Surrogate-model predictions

FeRh(100) on SnO2(110)
functional: ML-predicted r2SCAN+rVV10
remark: this method failed a lab check: work of separation
work of separation: 2.76 J/m^2

P3121 Te(10-10) on I-42m Cu2ZnSiTe4(001)
functional: ML-predicted r2SCAN+rVV10
work of separation: 0.41 J/m^2